Approximate values from a learned model for materials that may not exist (not simulated directly)

According to ML-r²SCAN, glassy (Ta2O5)0.429(SiO2)0.314(HfO2)0.257 (remark: a learned potential made the glass) has a DC dielectric constant of 13.
According to ML-r²SCAN, glassy (WO3)0.328(ZnO)0.317(SiO2)0.262(Ga2O3)0.093 (remark: a learned potential made the glass) has a DC dielectric constant of 8.
At the ML-r²SCAN level, glassy (Ga2O3)0.3(SnO2)0.371(In2O3)0.129(ZrO2)0.2 (remark: a learned potential made the glass) shows a DC dielectric constant of 15.
According to ML-r²SCAN, glassy (WO3)0.758(Nb2O5)0.137(In2O3)0.106 (remark: a learned potential made the glass) has a DC dielectric constant of 12.
At the ML-r²SCAN level, amorphous B48Si44Li8 oxide (remark: a learned potential made the glass) shows a DC dielectric constant of 4.0.
At the ML-r²SCAN level, amorphous Hf54Zr33Ge8P5 oxide (remark: a learned potential made the glass) shows a DC dielectric constant of 18.
At the ML-r²SCAN level, glassy (SiO2)0.455(HfO2)0.409(La2O3)0.136 (remark: a learned potential made the glass) shows a DC dielectric constant of 13.
At the ML-r²SCAN level, amorphous Ti66Bi29Ta5 oxide (remark: a learned potential made the glass) shows a DC dielectric constant of 32.
According to ML-r²SCAN, amorphous Si71Ba19Ca10 oxide (remark: a learned potential made the glass) has a DC dielectric constant of 7.2.
At the ML-r²SCAN level, amorphous S10Se90 (remark: a learned potential made the glass) shows a DC dielectric constant of 8.
According to ML-r²SCAN, amorphous Ti40Al35Ba25 oxide (remark: a learned potential made the glass) has a DC dielectric constant of 14.
According to ML-r²SCAN, amorphous Al54Si38P8 oxynitride with 50% N (remark: a learned potential made the glass) has a DC dielectric constant of 8.
According to ML-r²SCAN, amorphous Al42Sr28B20Si10 oxide (remark: a learned potential made the glass) has a DC dielectric constant of 8.
At the ML-r²SCAN level, glassy (SnO2)0.519(SiO2)0.376(In2O3)0.055(Ga2O3)0.05 (remark: a learned potential made the glass) shows a DC dielectric constant of 10.
At the ML-r²SCAN level, glassy Y35C32N14H19 (at.%, 2.603 g/cc) (remark: a learned potential made the glass) shows a DC dielectric constant of 17.
At the ML-r²SCAN level, amorphous Zn50As36C9Sn5 oxide (remark: a learned potential made the glass) shows a DC dielectric constant of 11.
At the ML-r²SCAN level, glassy (Nb2O5)0.63(ZrO2)0.319(Ta2O5)0.05 (remark: a learned potential made the glass) shows a DC dielectric constant of 23.
At the ML-r²SCAN level, amorphous Si30Lu26Hf25Fe19 oxide (remark: a learned potential made the glass) shows a DC dielectric constant of 12.
According to ML-r²SCAN, amorphous La38Hf28Al18Ta16 oxide (remark: a learned potential made the glass) has a DC dielectric constant of 20.
According to ML-r²SCAN, glassy (SnO2)0.507(Al2O3)0.254(In2O3)0.239 (remark: a learned potential made the glass) has a DC dielectric constant of 13.
At the ML-r²SCAN level, glassy Al0.46Zr0.36La0.18O1.1N0.387 (remark: a learned potential made the glass) shows a DC dielectric constant of 19.
At the ML-r²SCAN level, glassy (HfO2)0.688(SiO2)0.254(Al2O3)0.058 (remark: a learned potential made the glass) shows a DC dielectric constant of 13.
According to ML-r²SCAN, amorphous Si60Fe30P10 oxide (remark: a learned potential made the glass) has a DC dielectric constant of 5.3.
At the ML-r²SCAN level, glassy Ge3As16Se81 (at.%) (remark: a learned potential made the glass) shows a DC dielectric constant of 9.
According to ML-r²SCAN, amorphous Sb14As9Se77 (remark: a learned potential made the glass) has a DC dielectric constant of 15.
At the ML-r²SCAN level, glassy (Al2O3)0.459(SnO2)0.519(Y2O3)0.022 (remark: a learned potential made the glass) shows a DC dielectric constant of 11.
According to ML-r²SCAN, glassy (Y2O3)0.802(HfO2)0.198 (remark: a learned potential made the glass) has a DC dielectric constant of 19.
At the ML-r²SCAN level, glassy Ta44N56 (at.%, 3.486 g/cc) (remark: a learned potential made the glass) shows a DC dielectric constant of 15.
According to ML-r²SCAN, glassy (In2O3)0.37(HfO2)0.438(ZnO)0.192 (remark: a learned potential made the glass) has a DC dielectric constant of 17.
At the ML-r²SCAN level, amorphous Zr64Te27Ge9 oxide (remark: a learned potential made the glass) shows a DC dielectric constant of 19.
According to ML-r²SCAN, non-crystalline In19.2Ga9.2Zn5.4W4.6O61.7 (remark: a learned potential made the glass) has a DC dielectric constant of 15.
At the ML-r²SCAN level, glassy (ZrO2)0.793(Ga2O3)0.087(ZnO)0.12 (remark: a learned potential made the glass) shows a DC dielectric constant of 21.